Approximate values: calculated results with some random noise added.

The value we adopt for the approximate HSE binding energy (neutral pair from neutral constituents, positive means attraction) of magnesium on the hafnium site adjacent to a fluorine interstitial defect (Mg(Hf)–F(i)) in monoclinic HfO2 (P2_1/c) (remark: Mg_Hf–F_i(-1) can rearrange into a lower defect; Mg_Hf–F_i can rearrange into a lower defect; the host may rearrange around F_i(0); F_i can rearrange into a lower defect) is about 0.68 eV.
The short answer is that the approximate r²SCAN segregation energy from bulk GaAs for Be incorporated on Al or Ga sites at the Al0.25Ga0.75As/GaAs(001) heterojunction interface (1.56×10¹⁴ cm⁻²) is about 0.00 eV.
This section concerns an interstitial O atom at the Si0.5Ge0.5-on-Si(001) interface (1.69×10¹⁴ cm⁻²) (remark: the alloy is an ordered stand-in), whose energy at an interstitial site in the interface with respect to the main interfacial site in approximate r²SCAN is 0.00 eV.
Method: approximate HSE; property: metastable E(+6/+5) - E_VBM; structure: carbon on the oxygen site adjacent to a missing oxygen atom (C(O)–V(O)) in monoclinic HfO4Zr (Pc, ordered mixed crystal) (remark: the host may rearrange around C_O–v_O(+6); C_O–v_O(+6) may not be converged); value: 2.86 eV.
